Crystal	Symmetry	System	Theory	Remark	Result
LaGa0.75Sc0.25O3/Ba0.5Sr0.5Sn0.25Ti0.75O3 on AgNbO3(001)	-	-	an ML model of a dielectric-dependent hybrid+SOC	this method failed a lab check	valence band offset ΔE_v (positive if lower in Ba₀.₅Sr₀.₅Sn₀.₂₅Ti₀.₇₅O₃) 0.0 eV
C₁₂H₁₂N₂O₂S₂	No. 14	-	ML-r²SCAN+rVV10	-	electron effective mass 4 m0
Nb₃In₃Te₉W	No. 186	-	ML-r²SCAN+rVV10	-	G 23 GPa
Li₂SnTe₃	No. 9	-	ML-r2SCAN	-	predicted energy band gap 1.2 eV
Hf₃Mo	No. 71	(011) surface	ML-PBEsol	-	surface energy per unit area 2.1 J m-2
BaGe₇P₁₀	No. 1	K atom occupying a Ba lattice site (KBa), at the chemical potential limit most favorable to the defect	ML-r²SCAN with HSE06 band edges	further charges may be stable	formation energy for E_F in the middle of the band gap 0.5 eV
InVF₆	No. 148	-	ML-r²SCAN+U	-	effective mass of a hole (m*_h) 19 m0
PdSn3 on diamond(110)	-	-	ML-r²SCAN with HSE06 band edges	this method failed a lab check	Φ_Bn 4.2 eV
NaBiS₂	No. 43	(151) surface	ML-r²SCAN+rVV10	-	surface energy per unit area 0.4 J m-2
Zr3AgN	Cmcm	neutral N vacancy, N-rich	ML-r2SCAN	-	energy of formation 4.7 eV
melt-quenched amorphous 48.1Ga₂O₃–51.9SrO (mol%)	-	-	ML-r2SCAN	a learned potential made the glass	predicted E_gap (incl. tail states) 3.4 eV
AgCd₂F₅	No. 63	(110) surface	ML-r2SCAN	-	ionisation energy 6.5 eV
WB₂ contact on AlGaN₂(000-1)	-	-	ML-r2SCAN	-	specific interfacial energy 1.2 J m-2
Re₂Sb₄O₁₃	No. 2	-	ML-HSE06	-	predicted energy band gap 3.4 eV
CsZr₂N₃	No. 194	(10-10) surface	ML-r2SCAN	-	ionisation energy 2.8 eV
Hf3TiO8	I-42m	O vacancy	ML-HSE06	further charges may be stable	trap level E_t − E_v (0/-) 4.5 eV
Ba8Y2Ge	C2/m	-	ML-r2SCAN	-	Drude plasma frequency 1.2 eV
HoCuS₂	No. 62	H in an interstitial position (Hᵢ), at the chemical potential limit most favorable to the defect	ML-r²SCAN with HSE06 band edges	further charges may be stable	formation energy for E_F in the middle of the band gap 1.8 eV
Sc₄GaS₅	No. 166	neutral S vacancy defect (VS), under sulfur-rich conditions	ML-r2SCAN	-	energy of formation 4.0 eV
BiI₃(0001) [R-3]/BN(0001) [P6₃/mmc]	-	-	ML-r²SCAN+rVV10 with HSE06 band edges	-	valence band offset ΔE_v (positive if lower in BN) 0.1 eV
In₀.₇₅Ga₀.₂₅As₀.₇₅Sb₀.₂₅/Al₀.₆₂₅Ga₀.₃₇₅As₀.₅Sb₀.₅ grown on AlAs₀.₂₅Sb₀.₇₅(001)	-	-	ML-HSE06+SOC	this method failed a lab check	conduction band offset ΔE_c (positive if lower in In₀.₇₅Ga₀.₂₅As₀.₇₅Sb₀.₂₅) 1.0 eV
TaVO₅(010) [Pnma]/Si₂CN₄(100) [Aea2]	-	-	ML-r²SCAN+rVV10 with HSE06 band edges	-	valence band offset ΔE_v (positive if lower in Si₂CN₄) -1.4 eV
In₀.₆₂₅Ga₀.₃₇₅As₀.₅₆₂₅Sb₀.₄₃₇₅/In₀.₁₈₇₅Ga₀.₈₁₂₅As₀.₁₈₇₅Sb₀.₈₁₂₅ grown on InAs(001)	-	-	ML-HSE06+SOC	this method failed a lab check	valence band offset ΔE_v (positive if lower in In₀.₁₈₇₅Ga₀.₈₁₂₅As₀.₁₈₇₅Sb₀.₈₁₂₅) -0.2 eV
IrAu4	I4/m	(110) surface	ML-r2SCAN	-	work function φ 5.1 eV
BeAl4Te7	C2	temperature: 300	ML-r2SCAN	-	isotopically pure average lattice thermal conductivity at room temperature (r2SCAN, BTE) 6 W/mK
K₂TeO₃	No. 14	-	ML-r2SCAN	-	r2SCAN high-frequency relative permittivity 2.8
melt-quenched amorphous Si₀.₆₁Y₀.₂₅Ga₀.₁₄O₀.₇₂₂N₀.₇₂₂	-	-	ML-r²SCAN+rVV10	a learned potential made the glass	formation energy E_f -2.1 eV per atom
Cu₂NiS₃	No. 44	-	ML-r2SCAN	-	predicted energy band gap 0.0 eV
Y₂ReAl₃	No. 166	(01-12) surface	ML-r2SCAN	-	surface energy per unit area 1.6 J m-2
melt-quenched amorphous Si₇₉N₂₁ (2.413 g/cm3)	-	-	ML-r²SCAN+rVV10	a learned potential made the glass	Young's modulus 133 GPa
ZnIn₂SnN₄	No. 31	-	ML-r2SCAN	-	G 62 GPa
As2Mo2O11	R-3m	-	ML-r²SCAN+U	-	bulk modulus B 68 GPa